Properties predicted by machine learning for known or invented materials (not first-principles results)

[ML-r2SCAN shifted to the HSE06 gap] Be₂FeH₈Sr (P3̄m1): Vd = 31.2